Estimates, from a fitted model

Columns: ML-estimated band gap [electronvolts]; ML-estimated Debye temperature [K]; ML-estimated energy of formation [eV/at.]; ML-estimated highest optical phonon frequency [cm-1]; ML-estimated static dielectric constant
La3AsP2: 0.43, 293, -1.7, 248, 31
ZnBi2Se4: 0.79, 176, -0.45, 195, 48
Sb2Te2.5Se0.5: 0.31, 171, -0.15, 164, 200
W2Na2S2O11: 3.92, 287, -1.9, 1147, 9
Tl2InAlTe4: 1.05, 142, -0.46, 305, 25
ZrEu2S4: 1.23, 275, -2.2, 338, 25
Ba3Sn0.56Ho2.44Se8: 1.91, 209, -2.0, 248, 15
Cs2GeSe3: 2.35, 123, -1.1, 300, 7.5
indium sulfide iodide (Pnma): 2.61, 151, -0.67, 335, 11
As4GeLi2Zn3: 1.08, 316, -0.41, 349, 16
Na0.6Cs0.4Ge3P3 (Pmc2_1): 1.96, 271, -0.26, 427, 13
Fe2Ba2Se3O2: 0.76, 230, -1.7, 505, 17
BaSr(WO4)2: 4.80, 289, -2.8, 924, 10
Br3CsGe0.2Sn0.8 (Pm-3m): 1.86, 140, -1.4, 125, 26
Pr2MgSiO6 (Pnma): 5.76, 525, -3.6, 809, 19
SrTePbF: 1.24, 184, -2.1, 226, 24